Machine-learning estimates, not calculations

polar orthorhombic HfO$_{2}$ [No. 29], N diffusing interstitially, triply negative by ML-predicted HSE -> migration barrier 1.33 eV